Values estimated by a neural network for possibly hypothetical materials (not simulated directly).

| compound | symmetry | theory | smallest principal Drude plasma energy ħω_p [eV] |
|---|---|---|---|
| Ir6Zn5 | C2/m | ML-DFT (r2SCAN) | 2.43 |
| Nb3Zn7 | C2/m, #12 | ML-DFT (r2SCAN) | 2.94 |
| Mg5Mo3 | P4/mmm, #123 | ML-DFT (r2SCAN) | 2.90 |
| BaY15TiMo15 | P4/mmm, #123 | ML-DFT (r2SCAN) | 1.84 |
| Mn9Ni15Pd3Pt5 | Cmme, #67 | ML-DFT (r2SCAN) | 4.32 |
| SrPd3Si | P4mm, #99 | ML-DFT (r2SCAN) | 3.77 |
| Y2RuAl4Ge2 | I4/mmm, #139 | ML-DFT (r2SCAN) | 2.69 |
| BaPr3Cu4 | P3m1, #156 | ML-DFT (r2SCAN) | 2.25 |
| Sc4Pd7Ga6 | Im-3m, #229 | ML-DFT (r2SCAN) | 2.94 |
| CeTaFePIr | P2_13, #198 | ML-DFT (r2SCAN) | 1.49 |
| Ca12In4Pd5 | I4/mmm | ML-r²SCAN+rVV10 | 1.92 |
| Gd15Y15In5Cu4Ag6 | P-62m, #189 | ML-DFT (r2SCAN) | 1.23 |